formula	space group	theory	largest longitudinal e [C/m²]
Li$_4$Be$_3$(VO$_4$)$_3$Br	P-43n, No. 218	ML-DFT-r2SCAN	0.2
LiMnFeO$_3$	P-6, No. 174	ML-r2SCAN+U and HSE06	0.9
AgIn$_4$BTe$_8$	P-42m, No. 111	ML-r2SCAN+rVV10 and r2SCAN	0.2
La4Co4Se3SO24	P312	ML-r2SCAN+U	0.3
BaCuIrO₆	P312, #149	ML-r2SCAN+U and HSE06	0.2
B$_2$AlSb$_3$	I-4m2, No. 119	ML-r2SCAN+rVV10 and r2SCAN	0.1
ZnHfN$_2$	P3m1, No. 156	ML-DFT-r2SCAN	1.9
Ag$_3$OsF$_7$	Cm, No. 8	ML-PBEsol+U	0.4
CsPmSiS$_4$	P2$_1$2$_1$2$_1$, No. 19	ML-r2SCAN+rVV10 and r2SCAN	0.0
Na$_4$Be$_3$(VO$_4$)$_3$Br	P-43n, No. 218	ML-DFT-r2SCAN	0.2
SrCaCdSbAs	Cmc2$_1$, No. 36	ML-r2SCAN+rVV10 and r2SCAN	0.3
Na$_3$Nd(CO$_3$)$_3$	Ama2, No. 40	ML-r2SCAN and HSE06	0.2